Calculated results with some random noise added

[approximate HSE06] monoclinic ZrO2 [P21/c], Cl_O-Mg_Zr pair: binding energy (positive if they attract) (Cl_O(+1) + Mg_Zr(-2) → Cl_O–Mg_Zr(-1)) = 1.77 eV
[approximate HSE06] theta-Al2O3 [C2/m], complex of substitutional Si on the Al sublattice and a Si atom occupying an Al site: binding energy of the complex formed via Si_Al(-1) + Si_Al(+1) → Si_Al–Si_Al(0) = 1.24 eV
[approximate HSE06] monoclinic HfO2, nearest-neighbour configuration of the Lu_Hf substitutional defect and a single Y atom replacing Hf: binding energy in the neutral charge state = 1.61 eV